Estimates, from a fitted model

# ML-estimated highest phonon frequency [cm-1]; ML-estimated bulk modulus [GPa]; ML-estimated formation enthalpy [eV per atom]; ML-estimated volume per atom V₀ [Å³]; ML-estimated room-temperature thermal conductivity [W/(m K)]
BaCS₃ 1167 26 -1.13 24.3 1.08
Fe₂O₆Ni₃ 622 180 -1.47 10.10 9.0
NiH₆O₆S₂N₄ 3324 31 -0.63 9.67 2.17
Cs2NaMn(ON)6 1720 28 -0.76 16.23 1.05
Ho₂CaO₄ 638 120 -3.73 13.83 2.22
Sb₁.₈B₀.₂S₃ 564 27 -0.30 24.0 0.89
Nb₀.₇₁Ta₀.₂₉S₂ 405 56 -1.19 19.38 9.8
AlSb₀.₉₃Bi₀.₀₇ 335 57 -0.24 29.1 17.9